Surrogate-model predictions (not first-principles results):

ML-r²SCAN+U gives Ta₂BaO₆ (C2/m, no. 12) a predicted electronic band gap of 4.71 eV.

ML-DFT-HSE06 predicts that Mg₂Al₃Br₄ (P3, no. 143) has a predicted electronic band gap of 0.18 eV.

ML-DFT-r2SCAN gives Pd₁₄Ni₅Fe₂Ta₂Mg (P4mm, no. 99) a shear modulus of elasticity of 75 GPa.

ML-r²SCAN+rVV10 with HSE06 band edges gives cubic InAs(100) covered by tetragonal SnO(001) a band offset VBM(SnO) − VBM(InAs) of 0.10 eV.

ML-HSE06 + spin-orbit coupling predicts that an In₀.₂₅Ga₀.₇₅As₀.₁₈₇₅Sb₀.₈₁₂₅/AlₓGa₁₋ₓSb (x = 0.75) heterostructure (substrate: InAs(001)) (remark: this method failed a lab check) has a band offset VBM(In₀.₂₅Ga₀.₇₅As₀.₁₈₇₅Sb₀.₈₁₂₅) − VBM(Al₀.₇₅Ga₀.₂₅Sb) of 0.28 eV.

ML-r²SCAN with HSE06 band edges gives interstitial O in Lu2Ti2O7 (C2/m) (remark: further charges may be stable) a trap level E_t − E_v (0/-1) of 2.48 eV.

ML-r²SCAN with HSE06 band edges gives NbNi3 on BP(001) (remark: this method failed a lab check) an E_c − E_F at the interface of 1.27 eV.

ML-RPBE predicts that MoMnBaO₆(101̄1) (P312, no. 149) has an adsorption energy of atomic oxygen at the GGA-RPBE level of 2.40 eV.

ML-DFT-r2SCAN predicts that Ga₆PtRuBa₂ (R3̄m, no. 166) has a ΔE_f of -0.59 eV per atom.

ML-DFT-r2SCAN gives Dy3Si2O6Cl5 (C2/m) an electron effective mass of 1.67 mₑ.

ML-r²SCAN+D3 gives a-Se₆₃As₂₃Ge₁₄ (remark: a learned potential made the glass) an E_form of -0.09 eV per atom.

ML-r²SCAN+U gives TiCrLaO₆ (P3̄1c, no. 163) a predicted electronic band gap of 0.46 eV.

ML-r²SCAN+rVV10 gives Pt₃MgO₈ (R3̄m, no. 166) a predicted electronic band gap of 0.00 eV.

ML-r²SCAN+rVV10 with HSE06 band edges predicts that cubic Ba₂MgWO₆(110) covered by antiperovskite Na₃OCl(110) has a band offset VBM(Na₃OCl) − VBM(Ba₂MgWO₆) of 1.78 eV.

ML-DFT-r2SCAN predicts that AuCuCs₂H₆ (C2/m, no. 12) (remark: without LO-TO splitting) has a maximum zone-center phonon frequency (no LO-TO splitting) of 2173 cm⁻¹.

ML-r²SCAN+rVV10 gives Be₄Cu₄PoTe₇ (F4̄3m, no. 216) a ΔE_f of -0.20 eV per atom.

ML-r²SCAN+rVV10 predicts that Rb(HNO3)2(NO3) (P1) has a shear modulus of elasticity of 5.9 GPa.

ML-r²SCAN+rVV10 with HSE06 band edges predicts that P-3m1 SiTe2(0001) on P21/m In6S7(001) (remark: this method failed a lab check) has an E_c − E_F at the interface of 0.39 eV.

ML-DFT-r2SCAN gives Ti2Sb2O9 (I41/amd) a ΔE_f of -2.30 eV per atom.

ML-DFT-r2SCAN gives amorphous Si45Ta29La26 oxide (remark: a learned potential made the glass) an E_form of -3.15 eV per atom.

ML-r²SCAN with HSE06 band edges gives the ScZn–AlN(101̄0) interface (remark: this method failed a lab check) an E_c − E_F at the interface of 2.46 eV.

ML-r²SCAN+U predicts that CrSrSiO₅ (C2/c, no. 15) has a bulk modulus of 141 GPa.

ML-r²SCAN+rVV10 with HSE06 band edges gives orthorhombic Pd₃S(001) on top of olivine-type Ca₂GeO₄(010) (remark: this method failed a lab check) an E_c − E_F at the interface of 1.98 eV.

ML-DFT-r2SCAN predicts that RuMnTi₂Sc₂ (P4mm, no. 99) has a Drude plasma frequency of 2.58 eV.

ML-DFT-r2SCAN gives Bi₂Tl₃Na₃Rb₄ (I4̄3m, no. 217) a predicted electronic band gap of 0.52 eV.

ML-r²SCAN+rVV10 predicts that RbGaBr3 (Pnnm) has a ΔE_f of -1.39 eV per atom.

ML-r²SCAN+rVV10 predicts that tetragonal InGaP₂(112) [zincblende (110)] with a tetragonal BiOBr(001) overlayer (remark: this method failed a lab check) has a work of separation of 0.24 J m-2.

ML-DFT-r2SCAN predicts that a-P₈₇Hf₁₃ (remark: a learned potential made the glass; the modulus is about 15% above a fully relaxed glass's) has an E-modulus of 62 GPa.

ML-DFT-r2SCAN predicts that MgAs₂O₄ (P4₂/mbc, no. 135) has a shear modulus of elasticity of 32.1 GPa.

ML-r²SCAN+rVV10 with HSE06 band edges gives substitutional F on the S site in LuAlS₃ (Cmc2₁, no. 36) (remark: further charges may be stable) a trap level E_t − E_v (0/-1) of 3.08 eV.

ML-DFT-r2SCAN gives HfMo2 on β-Ga2O3(010) a specific interface energy γ_i of -0.90 J m-2.

ML-DFT-r2SCAN gives the (051) surface of Ba6Zn7F26 (Immm) (from the bulk band edges) a valence band maximum below the vacuum level of 7.37 eV.